Formula	Symmetry	System	Theory	Work function [eV]
In5Hg2Ga2	C2/m	(001) surface	ML-r2SCAN	4.0
Li3Tm4Te8	P-3m1	(10-12) surface	ML-r2SCAN+rVV10	5.2
(121) orthorhombic Mg3 Pt2 surface	Immm	-	ML-r2SCAN	4.0
(210) orthorhombic Co2 Sn1 surface	Pnma	-	ML-r2SCAN	4.5